Estimated by a model fitted to DFT

When the C-Zn pair (C_O–Zn_Ti) in rutile titanium dioxide (P42/mnm) is calculated with estimated HSE06, the binding energy (C_O′′ + Zn_Ti′′ ⇌ (C_O-Zn_Ti)′′′′, positive means attraction) is -0.27 eV.
When Hf on Al's site next to Mo on Al's site in wurtzite AlN (P63mc) is calculated with surrogate HSE06, the binding energy (Hf_Al• + Mo_Al× ⇌ (Hf_Al-Mo_Al)•, positive means attraction) is 0.38 eV.
When the Y-O pair (Y_Hf–O_i) in m-hafnia is calculated with ML-predicted HSE06 (remark: shallow levels aren't counted), the (−/3−) transition level above the valence band is 2.69 eV.
When the Mo-Na pair (Mo_Ga–Na_i) in monoclinic gallium(III) oxide is calculated with ML-estimated HSE06, the binding energy (neutral pair from neutral constituents, positive means attraction) is 0.09 eV.
When the Ge-Y pair (Ge_Si–Y_Si) in α-quartz silica (P3221) is calculated with ML-estimated HSE06, the binding energy (Ge_Si× + Y_Si•• ⇌ (Ge_Si-Y_Si)••, positive means attraction) is 0.28 eV.
We ran ML-estimated r2SCAN on Vac_B-mediated Be_B diffusion in boron nitride (F-43m) (zinc-blende, q=-4) and found that its migration barrier is 2.96 eV.
We ran ML-estimated HSE06 on the Cd-Cl pair (Cd_Zn–Cl_i) in zincblende zinc sulphide (F-43m) (remark: shallow levels aren't counted) and found that its (+/0) donor level below the conduction band is 2.34 eV.
We ran ML-estimated HSE06 on interstitial vanadium diffusion in hafnium silicate (I41/amd) (zircon-type, q=+5) and found that its migration barrier is 1.11 eV.
We ran ML-estimated HSE06 on the Ti-Fe pair (Ti_C–Fe_i) in 4H-silicon carbide (P63mc) (remark: shallow levels aren't counted) and found that its (2+/+) double donor level above the valence band is 0.85 eV.
When interstitial Fe diffusion in zirconium dioxide (P42/nmc) (tetragonal, q=0) is calculated with ML-predicted r2SCAN, the migration barrier is 1.36 eV.
We ran ML-HSE06 on Zr on Al's site next to interstitial Cr in α-Al2O3 (R-3c) (remark: shallow levels aren't counted) and found that its (−/2−) double acceptor level above the valence band is 7.86 eV.
When the Mn-W pair (Mn_Hf–W_Zr) in ordered Hf0.5Zr0.5O2 (Pc) (ordered alloy) is calculated with ML-HSE06 (remark: shallow levels aren't counted), the (+/0) donor level above the valence band is 2.42 eV.
When interstitial Ge diffusion in gallium phosphide (F-43m) (zinc-blende, q=-2) is calculated with ML-predicted HSE06, the migration barrier is 1.1 eV.
When the Mn-Mn pair (Mn_i–Mn_i) in zincblende Si0.5Ge0.5 (ordered alloy) is calculated with ML-HSE06, the binding energy (Mn_i× + Mn_i• ⇌ (Mn_i-Mn_i)•, positive means attraction) is 0.83 eV.
We ran ML-HSE06 on vanadium migration by the vacancy mechanism in Si (Fd-3m) (diamond-cubic, on Si's site, paired with a vacancy of Si, charge +2) and found that its migration barrier is 1.84 eV.
When Pd migration by the interstitial mechanism in Y2O3 (Ia-3) (bixbyite, charge +1) is calculated with estimated r2SCAN, the migration barrier is 0.82 eV.